Formula, Symmetry, System, Theory, Remark, Result
C7H6BrN5, #4, -, "ML-r²SCAN, without spin-orbit coupling, over all directions", -, effective mass of electrons 6.6 m_0
Mg2Ir3Al, R-3m, (10-14) surface, ML-r²SCAN, -, electron work function 4.30 eV
CuNaS2(0 1 0), #14, -, ML-r²SCAN+rVV10, -, surface formation energy 0.48 J/m2
SmMgPd, P-62m, (11-21) surface, ML-r²SCAN, -, electron work function 3.37 eV
rhombohedral InGaZnO4(11-20) with a rhombohedral NaYS2(10-14) overlayer, -, -, ML-r²SCAN+rVV10, this method failed a lab check, ideal work of separation 1.24 J/m2
Ni37Te2O40, P1, -, ML-r²SCAN+U, -, bulk modulus K 186 GPa
Y2CuAgHg2Te6, I4mm, -, ML-r²SCAN+rVV10, -, rigidity modulus 16.5 GPa
TiN3Cl3, #2, -, ML-r²SCAN+rVV10, without LO-TO splitting, highest-frequency Γ mode without LO–TO splitting 2218 cm-1
W3ZrCs2O12, #212, -, ML-r²SCAN, -, estimated E_gap 3.54 eV
Ca3Ag3As2P, P3m1, "(01-12) surface, from the bulk band edges", ML-r²SCAN, -, IP 3.42 eV
Mo5Si3, #140, -, ML-r²SCAN+rVV10, -, bulk modulus K 258 GPa
LaAlO3/NaNbO3 on KTa0.5Sb0.5O3(001), -, -, an ML model of a dielectric-dependent hybrid+SOC, this method failed a lab check, CBM of NaNbO3 relative to LaAlO3 -2.05 eV